Within ML-r2SCAN, trigonal GeO$_{6}$TeZn in P$\bar{3}$1c is found to have a bulk modulus of 152 GPa.